Predictions of a model fitted to DFT for known or invented materials:

trigonal TiS2(0001) deposited on CrVO4-type InVO4(011) was studied in ML-r2SCAN+rVV10 with HSE06 band edges, where its valence band offset E_v(TiS2) − E_v(InVO4) equals 2.63 eV.